Estimated by a model fitted to DFT

orthorhombic Fe₃C (010)/hexagonal MgB₂ (101̄0) interface
functional: ML-estimated r2SCAN+rVV10
ideal work of separation (W_sep): 5.14 J m⁻²

orthorhombic ZrSi (001)/tetragonal CuAl₂ (211) interface
functional: ML-estimated r2SCAN+rVV10
ideal work of separation (W_sep): 2.75 J m⁻²

tetragonal FePt (101)/tetragonal Mo₂B (101) interface
functional: ML-estimated r2SCAN+rVV10
ideal work of separation (W_sep): 3.84 J m⁻²

hexagonal Pd₂Ge (112̄1)/hexagonal Ti₃Al (0001) interface
functional: ML-estimated r2SCAN+rVV10
ideal work of separation (W_sep): 3.81 J m⁻²

orthorhombic MgSiN₂ (010)/hexagonal GaN (112̄0) interface
functional: ML-estimated r2SCAN+rVV10
ideal work of separation (W_sep): 4.08 J m⁻²

hexagonal LaSeF (101̄2)/hexagonal SrAgP (101̄2) interface
functional: ML-estimated r2SCAN+rVV10
ideal work of separation (W_sep): 1.42 J m⁻²

orthorhombic Ta₃N₅ (001)/trigonal SrSb₂O₆ (101̄1) interface
functional: ML-estimated r2SCAN+rVV10
ideal work of separation (W_sep): 2.23 J m⁻²

P213 PdGa(110) on P63/mmc AgAlO2(10-10)
functional: ML-estimated r2SCAN+rVV10
remark: this method failed a lab check: work of separation
ideal work of separation (W_sep): 1.23 J m⁻²

tetragonal IrO₂ (100)/tetragonal FeNi (100) interface
functional: ML-estimated r2SCAN+rVV10
ideal work of separation (W_sep): 4.25 J m⁻²

orthorhombic V₃B₄ (001)/orthorhombic NiSi (111) interface
functional: ML-estimated r2SCAN+rVV10
ideal work of separation (W_sep): 4.5 J m⁻²

film of Ni (111) on diamond-type C (001)
functional: ML-estimated r2SCAN+rVV10
remark: this method failed its lab check
separation work: 3.57 J m⁻²

tetragonal CoPt (100)/tetragonal W₂B (001) interface
functional: ML-estimated r2SCAN+rVV10
ideal work of separation (W_sep): 5.56 J m⁻²

P-3m1 Rb2PtC2(10-10) on Fm-3m SrTe(100)
functional: ML-estimated r2SCAN+rVV10
ideal work of separation (W_sep): 0.19 J m⁻²

tetragonal WSi₂ (110)/hexagonal Hf₅Al₃N (101̄1) interface
functional: ML-estimated r2SCAN+rVV10
ideal work of separation (W_sep): 3.3 J m⁻²

tetragonal Ba₂Nb₅O₉ (001)/tetragonal FePd (001) interface
functional: ML-estimated r2SCAN+rVV10
ideal work of separation (W_sep): 2.86 J m⁻²

cubic BaNbO₃ (110)/cubic ScPd₃ (100) interface
functional: ML-estimated r2SCAN+rVV10
ideal work of separation (W_sep): 1.72 J m⁻²

orthorhombic Co₂Si (101)/monoclinic Ir₄Si₅ (001) interface
functional: ML-estimated r2SCAN+rVV10
ideal work of separation (W_sep): 4.55 J m⁻²

tetragonal GeO₂ (100)/tetragonal MgGeAs₂ (110) interface
functional: ML-estimated r2SCAN+rVV10
ideal work of separation (W_sep): 0.68 J m⁻²

cubic Al (111)/tetragonal Nb₄O₅ (100) interface
functional: ML-estimated r2SCAN+rVV10
ideal work of separation (W_sep): 2.75 J m⁻²

P4/nmm TaMoN(001) on Pm-3m HfIr3(100)
functional: ML-estimated r2SCAN+rVV10
ideal work of separation (W_sep): 3.35 J m⁻²

hexagonal Ti₃AlC₂ (0001)/orthorhombic YAlO₃ (110) interface
functional: ML-estimated r2SCAN+rVV10
remark: this method failed a lab check: work of separation
ideal work of separation (W_sep): 2.47 J m⁻²

hexagonal Hf (101̄1)/tetragonal Gd₂BiO₂ (101) interface
functional: ML-estimated r2SCAN+rVV10
ideal work of separation (W_sep): 2.77 J m⁻²

hexagonal Nb₂GaC (0001)/rhombohedral Ba₃Nb₂O₈ (0001) interface
functional: ML-estimated r2SCAN+rVV10
remark: this method failed a lab check: work of separation
ideal work of separation (W_sep): 1.42 J m⁻²

cubic Al (111)/hexagonal PtSb (101̄1) interface
functional: ML-estimated r2SCAN+rVV10
ideal work of separation (W_sep): 2.61 J m⁻²